Surrogate-model predictions

## Fm-3m Na2Se(111) on Cmc21 Si2N2O(100)
estimated r²SCAN+rVV10 results
interface separation energy: 0.9 J/m^2

## hexagonal YB2(10-11)/marcasite-type OsSb2(101) junction
estimated r²SCAN+rVV10 results
remark: this method failed a lab check: work of separation
interface separation energy: 2.5 J/m^2